Machine-learning estimates, not calculations

ML-estimated r2SCAN+rVV10 predicts that stannite-type Cu2CdGeTe4(110)/rhombohedral Sb2Te3(0001) has a work of separation of 0.3 J m-2.
ML-estimated r2SCAN+rVV10 predicts that Cmcm ZrSi2(021) on R-3m Bi3Se4(0001) has a work of separation of 1.2 J m-2.
ML-estimated r2SCAN+rVV10 predicts that tetragonal MnIr(112)/hexagonal La(0001) has a work of separation of 3.4 J m-2.
ML-estimated r2SCAN+rVV10 predicts that cubic Cu3Au(100)/rhombohedral Y2C(0001) has a work of separation of 3 J m-2.
ML-estimated r2SCAN+rVV10 predicts that cubic CoSi(100)/rhombohedral Ti5Al2C3(0001) has a work of separation of 4.5 J m-2.
ML-estimated r2SCAN+rVV10 gives rutile-type IrO2(100)/half-Heusler YPtSb(100) (remark: this method failed a lab check: work of separation) a work of separation of 2.7 J m-2.
ML-estimated r2SCAN+rVV10 gives orthorhombic Pd3B(010)/tetragonal Ag4SiO4(111) (remark: this method failed a lab check: work of separation) a work of separation of 1.6 J m-2.
ML-estimated r2SCAN+rVV10 gives trigonal Sc2C(01-11)/trigonal TiTe2(0001) a work of separation of 1.3 J m-2.
ML-estimated r2SCAN+rVV10 gives cubic YPt3(111)/orthorhombic CsS(010) (remark: this method failed a lab check: work of separation) a work of separation of 1.3 J m-2.
ML-estimated r2SCAN+rVV10 gives cubic YbHg(111)/rhombohedral InSe(0001) (remark: this method failed a lab check: work of separation) a work of separation of 1 J m-2.
ML-estimated r2SCAN+rVV10 predicts that cubic CdS(110)/cubic CsAu(100) has a work of separation of 0.7 J m-2.
ML-estimated r2SCAN+rVV10 predicts that orthorhombic Pt2Ge3(201)/tetragonal K2PdCl4(201) (remark: this method failed a lab check: work of separation) has a work of separation of 0.5 J m-2.
ML-estimated r2SCAN+rVV10 gives hexagonal MnTe(10-10)/B1 MgO(100) a work of separation of 0.3 J m-2.
ML-estimated r2SCAN+rVV10 gives rhombohedral Pt3Te4(0001)/cubic V3Ge(111) a work of separation of 2.6 J m-2.
ML-estimated r2SCAN+rVV10 predicts that hexagonal YB2(10-11)/cubic LaSe(100) has a work of separation of 1.3 J m-2.
ML-estimated r2SCAN+rVV10 gives full-Heusler Co2FeAl(111)/full-Heusler Co2FeGa(111) a work of separation of 6.4 J m-2.